Estimates, from a fitted model

# ML-estimated Debye temperature [kelvin]; ML-estimated volume per atom [Å³ per atom]; ML-estimated H_V [GPa]; ML-estimated thermal conductivity [W/(m K)]
Li<sub>9</sub>RbGeSe<sub>7</sub>, 263, 21, 1.79, 1.5
CoS<sub>3</sub>N, 303, 17.6, 3.73, 5.7
CuRh<sub>2</sub>Se<sub>3.9</sub>Te<sub>0.1</sub>, 196, 19.2, 3.15, 1.9
CuIr<sub>2</sub>Te<sub>3.9</sub>S<sub>0.1</sub>, 160, 23, 2.97, 3.4
Sn<sub>9</sub>Ru<sub>8</sub>Gd<sub>26</sub>, 196, 26, 3.52, 2.2
CeSb<sub>3</sub>, 210, 28, 1.91, 10
NbTaTiVHf (Im-3m), 226, 18.2, 4.08, 14
AuLuPt, 203, 18.8, 3.25, 39
LaSr<sub>0.3</sub>Fe<sub>0.7</sub>AsO<sub>0.85</sub>, 266, 19.5, 4.84, 1.8
Ni<sub>2</sub>CdP<sub>2</sub>, 328, 14.1, 5.1, 28
LaPt3Pb, 191, 20, 3.79, 11
Ca5Bi3, 203, 32, 1.67, 1.5
Ba3Ce3Ag2O10, 311, 16.5, 5.6, 2.0
orthorhombic PbCa<sub>2</sub>Tm (Pmma), 199, 31, 1.32, 1.2
Sr<sub>2</sub>Cr<sub>3</sub>P<sub>2</sub>O<sub>2</sub>, 370, 15.7, 6.7, 3.6
Rh<sub>4</sub>LaGe<sub>12</sub>, 296, 17.7, 7.0, 5.1